Estimated by a model fitted to DFT

Al2O3 in C2/m, Hf migration by the interstitial mechanism, θ-phase, charge 0 by surrogate r2SCAN -> diffusion barrier 1.33 eV